These notes report only estimates from a machine-learned model of what the named methods would give, not calculations or measurements. Some random noise has been added.

Applied to substitutional N at the Ge (100) face beneath a layer of Mo3Si (remark: an idealized interface), ML-DFT-r2SCAN gives the interface segregation energy as about -2.3 eV.
Checked the ML-DFT-r2SCAN bulk-to-interface segregation energy for one Bi atom in place of a host Si atom at the boundary between SiGe (110) and a film of La3In (remark: an idealized interface) and got -1.7 eV.
As for a single B interstitial at the LaSi2/Ge (100) interface (remark: an idealized interface), the bulk-to-interface transfer energy (dopant energy at the best interface site minus that in the semiconductor) with ML-DFT-r2SCAN comes out at -2.9 eV.
When an extra Li atom between lattice sites at the a-Sc0.6La0.4O1.5/Si (100) interface (remark: an idealized interface; a learned potential made the glass) is treated with ML-DFT-r2SCAN, the segregation energy (negative when the best interface site is more stable than a site inside the semiconductor) is -2.32 eV.
The predicted segregation energy (energy change on moving the dopant from inside the semiconductor to its most stable interface site) for a single Zr interstitial at the buried interface of Ni3Ge-covered Si (111) (remark: an idealized interface), using ML-DFT-r2SCAN, is -2.23 eV.
Note on Zn occupying one Si site at the junction of CoSi and SiGe (100) (remark: an idealized interface): interfacial dopant segregation energy with ML-DFT-r2SCAN is -0.9 eV.
The dopant segregation energy (positive if the dopant prefers the semiconductor interior to every interface site) obtained with ML-DFT-r2SCAN for the Nb3Ga2/Si (110) interface with a substitutional P atom (remark: an idealized interface) is -1.2 eV.
The ML-DFT-r2SCAN value of the segregation energy (best interface site versus semiconductor bulk, negative values favour pile-up) for Te on the Si sublattice where PdGe meets Si (100) (remark: an idealized interface) is -2.0 eV.
